Machine-learning estimates, not calculations

We ran estimated r²SCAN+rVV10 on Zr3O(0001) on Al(110) and found that its interface separation energy is 3.5 J/m².